Learned estimates of DFT results for possibly hypothetical materials (not simulated directly)

Calculations on a substitutional F impurity at the O site (F_{O}) in GeO3Sr (space group Pnma) with ML-DFT-HSE06 (remark: further charges may be stable) yield a charge-state transition level (0/+) referenced to the VBM of 3.34 eV.

With ML-evGW0, we obtain for As5Ga5S2Si2Te2 (space group C222) an estimated VBM–CBM gap of 1.73 eV.

Calculations on CeCu10SbSe7 (space group P4/mmm) with ML-r2SCAN+rVV10 yield a ħω_p of 1.64 eV.

With ML-r2SCAN+rVV10, we obtain for LaPdTi5 (space group Ama2) a shear modulus of 36.2 GPa.

With ML-DFT-HSE06, we obtain for the (010) facet of InO6RuSr2 (space group Cm) (from the bulk band edges) an ionization potential (IP) of 6.56 eV.

With ML-DFT-r2SCAN, we obtain for AgF2GaO (space group Cmcm) a bulk modulus B0 of 109 GPa.

With ML-DFT-r2SCAN, we obtain for the amorphous SiO2/HfO2 interface modified by a layer of uranium oxide (remark: a learned potential made the glass; this method failed a lab check; the HfO2 is largely crystalline) a Vt shift of -0.257 V.

Calculations on Sc2O3(100) deposited on SrTiO3(110) with ML-r2SCAN+rVV10 (remark: this method failed a lab check) yield a work of separation W_sep of 1.62 J/m^2.

With ML-r2SCAN+rVV10, we obtain for CoGaTaS5 (space group C2/m) a ħω_p of 1.04 eV.

Calculations on a neutral Zr vacancy (V_{Zr}) in RhTe6Zr2 (space group C2/m) (zirconium chemical potential at its upper limit) with ML-DFT-r2SCAN yield an E_f of 4.67 eV.

With ML-DFT-r2SCAN, we obtain for the (1-11) facet of F6GeRh (space group P-1) an E_surf of 0.57 J/m^2.

With ML-r2SCAN, quasi-harmonic to first order, we obtain for B8Sc3Ti (space group P6/mmm) a mean linear thermal expansion coefficient at room temperature from r2SCAN of 6.0 10⁻⁶/K.

With ML-DFT-r2SCAN, we obtain for N4NaTaW (space group Pnma) an average electron effective mass of 0.84 m_0.

Calculations on amorphous B46Si33Y21 oxide with ML-r2SCAN+rVV10 (remark: a learned potential made the glass) yield a Young's modulus (Y) of 63 GPa.

With ML-r2SCAN+rVV10, we obtain for amorphous Bi51Ba34Zr15 oxide (remark: a learned potential made the glass) a mass density of 6.64 g/cm3.

With ML-DFT-r2SCAN, we obtain for the (010) facet of Au3Ni2Pd4 (space group Cmmm) an E_surf of 1.21 J/m^2.

Calculations on P63/mmc Hf(0001) on F-43m ZnS(100) with ML-r2SCAN+rVV10 with HSE06 band edges (remark: this method failed a lab check) yield a Schottky barrier to the conduction band of 1.54 eV.

Calculations on Al2CoRh (space group P4/mmm) with ML-DFT-r2SCAN yield an estimated VBM–CBM gap of 0.00 eV.

With ML-DFT-r2SCAN, we obtain for CaO2Sr (space group I-42d) an estimated VBM–CBM gap of 3.35 eV.

With ML-DFT-r2SCAN, we obtain for the (001) surface of La(SeO3)F (space group P-1) (from the bulk band edges) an ionization potential (IP) of 6.84 eV.

Calculations on CoNb3Te6 (space group R-3m) with ML-DFT-r2SCAN yield an average linear thermal expansivity at room temperature of 13.6 10⁻⁶/K.

Calculations on Ag3CsHfSe4 (space group P-43m) with ML-r2SCAN+rVV10 yield a hole mass of 0.83 m_0.

Calculations on Sc3RuC4 on Si(001), with segregated Pt with ML-r2SCAN with HSE06 band edges (remark: this method failed a lab check) yield a Schottky barrier to the conduction band of 0.37 eV.

With ML-DFT-HSE06, we obtain for C24H24MnN2O8 (space group P-1) a high-frequency relative permittivity of 2.86.